Machine-learning estimates, not calculations

{"compound": "beta-Si3N4", "space_group": "P63/m", "system": "interstitial K next to interstitial N", "method": "surrogate HSE", "E_b ((Kᵢ–Nᵢ)⁰ from Kᵢ⁺¹ + Nᵢ⁻¹, positive if bound) [eV]": 1.52}
{"compound": "4H-SiC", "system": "In_C-P_C", "method": "ML-estimated HSE", "E_b ((In_C–P_C)⁺¹ from In_C⁰ + P_C⁺¹, positive if bound) [eV]": 0.06}
{"compound": "indium phosphide InP", "system": "W_In-Cᵢ", "method": "surrogate HSE", "E_b ((W_In–Cᵢ)⁰ from W_In⁺¹ + Cᵢ⁻¹, positive if bound) [eV]": 1.52}
{"compound": "aluminum nitride AlN", "system": "B_Al-Oᵢ", "method": "estimated HSE", "remark": "shallow levels aren't counted", "(+1/0) charge transition level above the VBM [eV]": 0.78}